Task: estimate the ML-r²SCAN+rVV10 result for the Bi2TeO6(010) [Cmce]/RuAs2(010) [Pnnm] interface (remark: this method failed a lab check).
Answer: work of separation (WoS) 1.45 J m⁻²

Q: What does ML-r²SCAN+rVV10 give for LaMnAsO6 (11-21) (#149)?
A: The specific surface energy is 1.34 J m⁻².

Task: estimate the ML-HSE06 hybrid DFT result for InGaSb2 (#115).
Answer: predicted electronic band gap 0.38 eV

Q: What does ML-GGA-PBEsol give for V2GaC MAX phase (10-13)?
A: The work function φ is 4.15 eV.

Q: What does ML-r2SCAN meta-GGA give for YGaAl (30-31) (#194)?
A: The work function φ is 3.70 eV.

Task: estimate the ML-r2SCAN meta-GGA result for LaGa4Si2 (#65).
Answer: K_0 74 GPa

Task: estimate the ML-HSE06 on a learned potential's paths result for silicon diffusion via vacancies in SiAs2Te4 (#166) (ion charge: 2, path: the easiest).
Answer: migration energy 1.59 eV

Task: estimate the ML-r²SCAN0 result for Mg3BeTe4 (#121).
Answer: predicted electronic band gap 4.48 eV